Surrogate-model predictions

We ran estimated HSE06 on substitutional Y on the Zr site immediately neighbouring one W atom in place of a host Zr atom in monoclinic ZrO2 and found that its binding energy (positive if they attract) (W_Zr(-1) + Y_Zr(-1) → W_Zr–Y_Zr(-2)) is -0.12 eV. When substitutional Ga on the Si site and Se occupying one Si site on neighbouring sites in c-Si is calculated with ML-estimated HSE06, the binding energy (positive if they attract) (Ga_Si(-1) + Se_Si(+2) → Ga_Si–Se_Si(+1)) is 1.41 eV. We ran ML-estimated HSE06 on a nearest-neighbor pair of a N atom at an interstitial site and La replacing a Hf atom in polar orthorhombic HfO2 and found that its pair binding energy (La_Hf(0) + N_i(+3) → La_Hf–N_i(+3)) is 0.91 eV. We ran estimated HSE06 on the K interstitial adjacent to the Cu interstitial in alpha-Al2O3 (R-3c) and found that its binding energy, neutral complex from neutral partners is 2.57 eV. When a Be interstitial next to an extra, interstitial O atom in 4H-SiC is calculated with ML-estimated HSE06, the binding energy, neutral complex from neutral partners is 2.09 eV. When F at a site normally held by N and Cl substituting for N side by side in BN (F-43m) is calculated with ML-estimated HSE06, the binding energy (attraction positive) for Cl_N(0) + F_N(-1) → Cl_N–F_N(-1) is 2.65 eV. We ran ML-HSE06 on the C_N-Y_Ga pair in wurtzite GaN (P63mc) and found that its binding energy of the neutral pair is 0.18 eV. When substitutional rhenium on the gallium sublattice next to zinc substituting for gallium in β-Ga2O3 is calculated with ML-HSE06, the pair binding energy (Re_Ga(+1) + Zn_Ga(-1) → Re_Ga–Zn_Ga(0)) is 0.51 eV. We ran ML-predicted HSE06 on the Al_Hf-In_Hf pair in HfZrO4 (Pc) (an ordered alloy) and found that its binding energy when E_F lies at the conduction band's bottom is 0.04 eV. When one Mg atom in place of a host Zn atom in the first coordination shell of B on the Zn sublattice in wurtzite ZnO is calculated with estimated HSE06, the pair binding energy for a Fermi level at the conduction band's bottom is 0.04 eV. We ran estimated HSE06 on a nearest-neighbor pair of a Cu interstitial and Sc in place of one Hf atom in zircon-type HfSiO4 and found that its association energy for Sc_Hf(-1) + Cu_i(-1) → Sc_Hf–Cu_i(-2) is -0.03 eV.